Output of a DFT surrogate for known or invented materials (not calculations)

[ML-r2SCAN+rVV10 with HSE06 band edges] Sb(0001) on AlF3(10−10) (rhombohedral trifluoride structure): electron Schottky barrier = 2.2 eV
[ML-r2SCAN+rVV10] Pnma CaTiO3(010) on Pbcn Rh2O3(100) (remark: this method failed a lab check): W_sep = 2.9 J/m^2